Estimates for ideal, clean interfaces

formula & functional & remark & result \\
\hline
trigonal CaMg$_{2}$As$_{2}$(10$\bar{1}$1) deposited on orthorhombic KCuO$_{2}$(010) & ML-predicted r2SCAN+rVV10 & - & separation work 0.72 J m-2 \\
orthorhombic ZrSi$_{2}$(010) deposited on cubic TlBr(100) & ML-predicted r2SCAN+rVV10 & this method failed a lab check: work of separation & separation work 0.92 J m-2 \\
V(110)/Ta$_{2}$Si(112) stack & ML-predicted r2SCAN+rVV10 & this method has passed no lab check, and failed one on pairs that react & ideal work of separation (W$_{sep}$) 4.7 J m-2 \\
orthorhombic AuSn$_{4}$(001) deposited on TiO$_{2}$(101) [P4$_{2}$/mnm] & ML-predicted r2SCAN+rVV10 & this method failed a lab check: work of separation & separation work 0.58 J m-2 \\
cubic NdS(100) deposited on orthorhombic ScSi(010) & ML-predicted r2SCAN+rVV10 & - & separation work 1.15 J m-2 \\
tetragonal In(110) deposited on rhombohedral Ga$_{3}$PO$_{7}$(11$\bar{2}$0) & ML-predicted r2SCAN+rVV10 & this method failed a lab check: work of separation & separation work 1.56 J m-2 \\
cubic Ni$_{3}$Si(100) deposited on rhombohedral HgIn(11$\bar{2}$0) & ML-predicted r2SCAN+rVV10 & - & separation work 2.78 J m-2 \\
rhombohedral Ti$_{8}$C$_{5}$(0001) deposited on tetragonal Pa(110) & ML-predicted r2SCAN+rVV10 & - & separation work 4.31 J m-2 \\
P-6m2 WC(11-20) on P63/mmc Hf3Al3C5(0001) & ML-predicted r2SCAN+rVV10 & - & separation work 3.87 J m-2 \\
cubic LaS(100) deposited on cubic LiH(100) & ML-predicted r2SCAN+rVV10 & this method failed a lab check: work of separation & separation work 0.34 J m-2 \\
orthorhombic CdP$_{2}$(100) deposited on orthorhombic CaTiO$_{3}$(001) & ML-predicted r2SCAN+rVV10 & - & separation work 0.8 J m-2 \\
trigonal TiS$_{2}$(0001) deposited on cubic ScPdSb(110) & ML-predicted r2SCAN+rVV10 & - & separation work 1.16 J m-2 \\
trigonal Sc$_{2}$C(0001) deposited on cubic Mg$_{2}$Ge(111) & ML-predicted r2SCAN+rVV10 & this method failed a lab check: work of separation & separation work 1.42 J m-2 \\
hexagonal Nb$_{2}$GaC(0001) deposited on monoclinic BiO$_{2}$(100) & ML-predicted r2SCAN+rVV10 & this method failed a lab check: work of separation & separation work 5.17 J m-2 \\
Al(111)/CoSi(110) stack & ML-predicted r2SCAN+rVV10 & this method has passed no lab check, and failed one on pairs that react & ideal work of separation (W$_{sep}$) 2.3 J m-2 \\
cubic SrO (100)/cubic Rb2PtCl6 (111) junction & ML-predicted r2SCAN+rVV10 & - & separation work 0.5 J m-2 \\
I4/mmm In(101) on P63/mmc Nb4AlC3(0001) & ML-predicted r2SCAN+rVV10 & - & separation work 3.14 J m-2 \\
I41/amd WB(001) on Fm-3m AgBr(100) & ML-predicted r2SCAN+rVV10 & this method failed a lab check: work of separation & separation work 1.06 J m-2 \\
monoclinic Nb$_{2}$Se(001) deposited on cubic MgCu$_{2}$(100) & ML-predicted r2SCAN+rVV10 & - & separation work 1.47 J m-2 \\
P6/mmm MgB2(10-11) on Fm-3m CaF2(110) & ML-predicted r2SCAN+rVV10 & this method failed a lab check: work of separation & separation work 0.66 J m-2 \\
hexagonal Tm(0001) deposited on trigonal HfTe$_{2}$(0001) & ML-predicted r2SCAN+rVV10 & - & separation work 1.82 J m-2 \\
cubic LaPt$_{2}$(111) deposited on cubic ScSe(100) & ML-predicted r2SCAN+rVV10 & - & separation work 1.46 J m-2 \\
orthorhombic HfSi$_{2}$(001) deposited on orthorhombic Ta$_{3}$S$_{2}$(010) & ML-predicted r2SCAN+rVV10 & - & separation work 0.79 J m-2 \\
cubic Sr$_{3}$SnO(100) deposited on hexagonal Ti$_{2}$AlC(0001) & ML-predicted r2SCAN+rVV10 & - & separation work 2.11 J m-2 \\
SiO$_{2}$(001) [I$\bar{4}$2d] deposited on tetragonal Ga$_{2}$AsP(001) [zincblende (100)] & ML-predicted r2SCAN+rVV10 & - & separation work 1.11 J m-2 \\
Ni(001)/MoB$_{2}$(01$\bar{1}$2) stack & ML-predicted r2SCAN+rVV10 & this method has passed no lab check, and failed one on pairs that react & ideal work of separation (W$_{sep}$) 4.28 J m-2 \\
cubic HoRh(110) deposited on hexagonal La(0001) & ML-predicted r2SCAN+rVV10 & - & separation work 2.31 J m-2 \\
P63/mmc Mo2GaC(10-10) on Fm-3m NdSb(100) & ML-predicted r2SCAN+rVV10 & - & separation work 1.31 J m-2 \\
cubic Ti$_{3}$InN(100) deposited on cubic BaO(100) & ML-predicted r2SCAN+rVV10 & this method failed a lab check: work of separation & separation work 1.49 J m-2 \\
Pm-3m YPd3(110) on I-42d CdGeAs2(100) & ML-predicted r2SCAN+rVV10 & this method failed a lab check: work of separation & separation work 2.39 J m-2 \\
hexagonal TaGe$_{2}$(10$\bar{1}$0) deposited on cubic Mo$_{3}$Si(110) & ML-predicted r2SCAN+rVV10 & - & separation work 4.93 J m-2 \\
Cmcm TiSi2(010) on Pnma SrHfO3(010) & ML-predicted r2SCAN+rVV10 & this method failed a lab check: work of separation & separation work 1.65 J m-2 \\